According to ML-r2SCAN+rVV10, the Be2GaGeSiN5(011) surface (space group C222_1, orthorhombic) has an ionization energy of 6.07 eV.